# ML estimates for known or invented materials

compound	space group	case	method	remark	result
melt-quenched amorphous Sn0.47Ge0.08Se0.45	-	-	ML-r2SCAN+rVV10	a learned potential made the glass	formation energy -0.20 eV/atom
BeAlSiO3N	Pm	Be and N on each other's sites, charge: 0	ML-DFT-r2SCAN	-	energy to exchange two nearby atoms 7.10 eV
BaTiO3/NaSbO3 heterojunction (substrate: BaSn0.25Ti0.75O3(001))	-	-	an ML model of a dielectric-dependent hybrid with spin–orbit coupling	this method failed a lab check	hole barrier from the first layer into the second 0.76 eV
Al2Er2As2Se8S	No. 5	-	ML-DFT-r2SCAN	-	shear modulus 17.2 GPa
C13H14O3S	No. 2	-	ML-r2SCAN+rVV10	-	bulk modulus 11.8 GPa
chromium oxybromide (CrOBr)	No. 59	(211)-oriented surface, from the bulk band edges	ML-DFT-HSE06	-	ionization energy 7.06 eV
AlAs(110) covered by TaRh3	-	-	ML-DFT-r2SCAN	-	interface energy 0.69 J/m²
PbTiO3/NaNbO3 heterojunction (substrate: Sr0.5Pb0.5HfO3(001))	-	-	an ML model of a dielectric-dependent hybrid with spin–orbit coupling	this method failed a lab check	electron barrier from the first layer into the second -0.22 eV
orthorhombic TiGe2(111) contact on orthorhombic InI(111)	-	-	ML-r2SCAN+rVV10 with HSE06 band edges	this method failed a lab check	electron barrier 1.00 eV
1L arsenene supported on Pb(111)	-	-	ML-r2SCAN+rVV10 with HSE06 band edges	this method failed a lab check	electron barrier 0.59 eV
Ti6HfRa7O21	No. 146	-	ML-DFT-r2SCAN	-	static dielectric constant 39.4
Zn(0001)–LaInO3(001) interface	-	-	ML-r2SCAN+rVV10 with HSE06 band edges	-	electron barrier 1.38 eV
Zn2Rh5Mn	No. 119	-	ML-DFT-r2SCAN	-	estimated band gap 0.00 eV
(10-1)-oriented TaTi2Cu3O8 surface	No. 12	-	ML-DFT-r2SCAN	-	ionization energy 5.30 eV
La6HgGe2S14	Cmce	(101) surface	ML-DFT-r2SCAN	-	surface energy 0.60 J/m2
β-Al0.75In0.5Ga0.75O3/β-Al1.5In0.25Ga0.25O3 on β-Ga2O3(010)	-	-	an ML model of a dielectric-dependent hybrid with spin–orbit coupling	this method failed a lab check	hole barrier from the first layer into the second 0.23 eV
DyTaN	No. 129	neutral Ta vacancy (V_{Ta}), Ta-rich	ML-DFT-r2SCAN	-	formation energy 2.52 eV
Mg2ZnWO6	P21/c	-	ML-DFT-HSE06	-	estimated band gap 4.32 eV
Cu2OsTaO6	Cmm2	-	ML-DFT-HSE06	-	estimated band gap 0.80 eV
zinc-blende calcium telluride	-	-	ML-DFT-r2SCAN	-	static dielectric constant 6.21
Pb(111) on HfSiO4(101) (zircon structure)	-	-	ML-r2SCAN+rVV10	this method failed a lab check	work of separation 0.67 J/m²
melt-quenched amorphous Ti0.42Ta0.35Zn0.23O1.945	-	-	ML-r2SCAN with HSE06's shift	a learned potential made the glass; this method failed a lab check	estimated Tauc gap 4.24 eV
AuRu2Ge2	I4/mmm	-	ML-DFT-r2SCAN	-	phonon-limited resistivity at 300 K 15.5 μΩ cm
C11H10N2O4	No. 2	-	ML-r2SCAN+rVV10	-	hole mass 8.0 m_e
tetragonal Nb4O5(100) on a monoclinic Ta2O5(110) substrate	-	-	ML-r2SCAN+rVV10	this method failed a lab check	work of separation 2.49 J/m²
Zr2Rb4Si6SO21	No. 176	at 300 K	ML-DFT-r2SCAN	-	isotopically pure lattice thermal conductivity 1.22 W/(m K)
Co2Be	I4/mcm	(211) surface	an ML model of the study of adsorption in HSE06+D4 (starting from r2SCAN+rVV10's structures)	-	adsorption energy of CO by HSE06+D4 -2.07 eV
Hf4LiTe8	No. 12	-	ML-r2SCAN+rVV10	-	shear modulus 22.0 GPa
Ag2F	P-3m1	Ag and F on each other's sites, charge: 0	ML-DFT-r2SCAN	-	energy to exchange two nearby atoms 1.58 eV
Co3Ge2	No. 187	-	ML-DFT-r2SCAN	-	shear modulus 74 GPa
(100)-oriented MnZn2B3Ir7Pd surface	No. 59	-	ML-RPBE	-	adsorption energy of H by RPBE -0.57 eV
(101)-oriented In2Al2Ge surface	No. 127	-	an ML model of the study of adsorption in HSE06 (starting from r2SCAN's structures)	-	adsorption energy of H by HSE06 0.05 eV